Neural-network predictions for possibly hypothetical materials (not calculations).

Calculations on a-(TiO2)0.521(Al2O3)0.212(ZrO2)0.267 with ML-r²SCAN+rVV10 (remark: a learned potential made the glass) yield a mean bond length ⟨d⟩ of 1.957 Å. Calculations on amorphous Mo58Sc42 oxide with ML-r²SCAN+rVV10 (remark: a learned potential made the glass) yield a mean bond length ⟨d⟩ of 1.992 Å. With ML-r²SCAN+rVV10, we obtain for a-Ge34Se32O34 (remark: a learned potential made the glass) a mean bond length ⟨d⟩ of 2.152 Å. With ML-r²SCAN+rVV10, we obtain for a-(Bi2O3)0.69(B2O3)0.16(Li2O)0.15 (remark: a learned potential made the glass) a mean bond length ⟨d⟩ of 2.162 Å.